Estimated by a model fitted to DFT

compound, space group, system, functional, result
diamond cubic Si, -, Sb_Si-Mn_i pair, surrogate HSE06, "binding energy, neutral complex from neutral partners 0.2 eV"
bixbyite In2O3, Ia-3, Ga_In-Sc_In complex, ML-estimated HSE06, binding energy (attraction positive) for Ga_In(0) + Sc_In(0) → Ga_In–Sc_In(0) -0.01 eV
wurtzite GaN, -, Zn on Ga's site next to interstitial C, ML-HSE06, E_B (neutral) 2.7 eV
zinc-blende ZnTe, -, nearest-neighbour pair of Si on the Zn sublattice and K at an interstitial site, ML-HSE06, binding energy (positive if they attract) (Si_Zn(0) + K_i(+1) → Si_Zn–K_i(+1)) 0.37 eV
molybdenite (MoS2), P63/mmc, nearest-neighbour configuration of the Zr-on-Mo substitution and Be at a site normally held by Mo, ML-estimated HSE06, binding energy (positive if they attract) (Be_Mo(0) + Zr_Mo(-2) → Be_Mo–Zr_Mo(-2)) 0.73 eV
zinc-blende GaAs, F-43m, B at a site normally held by Ga and Re occupying one Ga site on neighbouring sites, ML-predicted HSE06, binding energy (attraction positive) for B_Ga(0) + Re_Ga(-1) → B_Ga–Re_Ga(-1) 0.02 eV
wurtzite AlN, -, As substituting for N next to Sn in place of one Al atom, estimated HSE06, binding energy associated with As_N(0) + Sn_Al(-1) → As_N–Sn_Al(-1) 0.69 eV
h-BN, P63/mmc, interstitial K directly beside F substituting for N, surrogate HSE06, binding energy (positive if they attract) (F_N(0) + K_i(+1) → F_N–K_i(+1)) 0.94 eV
beta-Ga2O3, -, one Cl atom in an interstitial position with Zn substituting for Ga as its nearest neighbour, ML-predicted HSE06, charge-conserving binding energy for Zn_Ga(0) + Cl_i(+1) → Zn_Ga–Cl_i(+1) 0.62 eV
monoclinic HfO2, -, Se on the O site paired with a F interstitial, ML-predicted HSE06, pair binding energy (Se_O(0) + F_i(-1) → Se_O–F_i(-1)) 0.52 eV
4H-SiC, -, single Be atom replacing Si paired with the Ge_C substitutional defect at nearest-neighbour distance, ML-HSE06, binding energy (positive if they attract) (Be_Si(0) + Ge_C(+1) → Be_Si–Ge_C(+1)) 2.36 eV
rutile SnO2, -, first-neighbour pair formed by substitutional Cl on the O site and one Sc atom in place of a host Sn atom, ML-HSE06, Fermi-level-dependent binding energy at the conduction band's bottom 0.86 eV
HfZrO4, Pc, "Al on Hf's site next to Be on Zr's site, an ordered alloy", ML-predicted HSE06, binding energy (attraction positive) for Al_Hf(0) + Be_Zr(0) → Al_Hf–Be_Zr(0) 1.29 eV
monoclinic ZrO2, -, Ba_Zr-Te_O pair, ML-HSE06, binding energy of the complex formed via Ba_Zr(-2) + Te_O(0) → Ba_Zr–Te_O(-2) 0.84 eV
rhombohedral LaAlO3, -, Ca on La's site next to N on O's site, ML-predicted HSE06, binding energy (positive if they attract) (between neutral defects) 1.35 eV
B4 ZnO, -, Cu_Zn-Cl_i pair, ML-predicted HSE06, binding energy of the complex formed via Cu_Zn(0) + Cl_i(+1) → Cu_Zn–Cl_i(+1) 0.41 eV
quartz (SiO2), P3221, C on O's site next to Sc on Si's site, ML-HSE06, binding energy (positive if they attract) (C_O(-1) + Sc_Si(-1) → C_O–Sc_Si(-2)) -0.86 eV
alpha-SnO, -, substitutional Si on the Sn site as a nearest neighbour of an interstitial Mn atom, ML-estimated HSE06, binding energy (positive if they attract) (Si_Sn(0) + Mn_i(+2) → Si_Sn–Mn_i(+2)) 0.51 eV
zinc-blende CdTe, -, Al_Cd-Ta_Cd pair, surrogate HSE06, binding energy of the neutral pair -0.21 eV
anatase TiO2, -, one Zn atom in place of a host Ti atom adjacent to Cu substituting for Ti, estimated HSE06, energy gain upon Cu_Ti(-3) + Zn_Ti(-2) → Cu_Ti–Zn_Ti(-5) -0.4 eV
α-Al2O3, -, carbon substituting for aluminum paired with strontium in place of one aluminum atom, ML-estimated HSE06, binding energy for C_Al(+2) + Sr_Al(+1) → C_Al–Sr_Al(+3) 0.84 eV
MgO, Fm-3m, nearest-neighbor pair of interstitial Co and a Mg vacancy, ML-estimated HSE06, binding energy for v_Mg(-2) + Co_i(+2) → v_Mg–Co_i(0) 3.2 eV
zinc-blende InP, -, first-neighbour pair formed by a single Ti atom replacing In and one Zr atom in place of a host In atom, surrogate HSE06, E_B (neutral) 0.01 eV
"In0.5Ga0.5As, with In and Ga in alternate (001) planes (the real alloy is mostly random)", -, nearest-neighbour pair of a single Ag atom replacing In and one B atom in place of a host Ga atom, ML-estimated HSE06, association energy for Ag_In(0) + B_Ga(0) → Ag_In–B_Ga(0) 0.04 eV